| Formula | Space group | Case | Functional | Specific surface energy [J m-2] |
|---|---|---|---|---|
| Ga1 Ir1 Mn1 | P6<sub>3</sub>/mmc | (0001) face | ML-r2SCAN | 1.40 |
| Zr5Be3Te | Cmcm | (110) surface | ML-r2SCAN | 1.56 |
| K1 N4 Re1 Si1 | P-3m1 | (0001) face | ML-r²SCAN+rVV10 | 0.26 |
| Ag1 Au5 Se3 | C2/c | (10-1) face | ML-r²SCAN+rVV10 | 0.49 |